# Predictions of a model fitted to DFT for known or invented materials (not calculations)

formula, symmetry, case, theory, result
TiV2C2, Pma2, -, ML-r2SCAN, reflectance (550 nm) 51.0 %
B1 Ni3, P63/mmc, "neutral B monovacancy, B-rich limit", ML-r2SCAN, change of net moment 0.10 μB
Tl9Bi3O16, Cmcm, -, ML-r2SCAN+U, vibrational free energy (200 K) 18.8 meV/atom
LaYSc3, C2/m, -, ML-r2SCAN, Young's modulus 57 GPa
Cs1 Mg1 N3 O6, C2/c, -, ML-r2SCAN, cohesive energy 4.10 eV/atom
Ca16 Fe7 Nb1 O48 Pa7 Tl1, P-1, -, ML-r2SCAN, distance to the next conduction band of its spin 0.04 eV
Ba1 Br3 Cs1, Pm-3m, -, ML-r2SCAN+rVV10, cohesive energy 3.73 eV/atom
Bi1 Mn1 O8 W2, C2/c, -, ML-r2SCAN+U, Debye temperature 355 K